zinc selenide Zn₁₁Se₁₀ (P-4m2, tetragonal), neutral zinc vacancy (V_Zn), μ_Zn at the Zn-rich limit by ML-r2SCAN+rVV10 -> defect formation enthalpy ΔHf 1.38 eV
Ti2OSe2 (P-1), (010) surface by ML-RPBE -> DFT-RPBE adsorption energy E_ads of O -0.68 eV
two-layer ZrTe slab by ML-r2SCAN+rVV10 (remark: this method failed a lab check) -> ideal work of separation 0.493 J/m²
intermetallic YZnAg₄ (Fddd, orthorhombic) by ML-r²SCAN -> plasma energy 4.69 eV